compound & space group & method & theoretical maximum power conversion efficiency of a 0.5 μm thick solar cell from direct absorption [%] \\
\hline
K2Pt(H2O2)(CN)4 & C2/c & ML-r2SCAN shifted to the HSE06 gap & 13.9 \\